Properties predicted by machine learning for materials that may not exist

| Formula | Space group | System | Method | Remark | Result |
|---|---|---|---|---|---|
| ScTi$_3$N$_4$ | C2/m | (101) face | ML-r²SCAN | - | work function 2.49 eV |
| GeSb$_2$Te$_4$ (GST-124) | R3m | Al$_{\mathrm{i}}$ | ML-HSE06 | further charges may be stable | transition level above valence band (+1/0) 0.39 eV |
| CdP$_4$ (cadmium tetraphosphide) | P2$_1$/c | Si$_{\mathrm{P}}$, in the growth that favours it most | ML-r²SCAN with HSE06 band edges | further charges may be stable | formation energy with Fermi level in mid gap 0.42 eV |
| W$_2$Ni | Fd$\bar{3}$m | - | ML-r²SCAN | without LO-TO splitting | highest zone-center phonon frequency 306 cm⁻¹ |
| amorphous silicon lutetium aluminum zirconium oxide (Lu/(Si+Lu+Al+Zr) = 0.19, Al/(Si+Lu+Al+Zr) = 0.14, Zr/(Si+Lu+Al+Zr) = 0.06) | - | - | ML-r²SCAN+rVV10 | a learned potential made the glass | formation energy -3.17 eV/atom |
| a-SiO$_2$/(Ba,Sc)O$_x$/a-HfO$_2$ (Ba:Sc = 75:25 in the interlayer) | - | - | ML-r²SCAN | a learned potential made the glass; this method failed a lab check; the HfO2 is largely crystalline | threshold shift -1.135 V |
| K$_2$Ti$_4$O$_9$ (potassium tetratitanate) | P$\bar{3}$c1 | (10$\bar{1}$6) face | an ML model of the study of adsorption in HSE06 (starting from r²SCAN's structures) | - | adsorption energy of H by HSE06 0.35 eV |
| TiN(100)/ML SnSe contact | - | - | ML-r²SCAN+rVV10 with HSE06 band edges | this method failed a lab check | electron barrier 0.09 eV |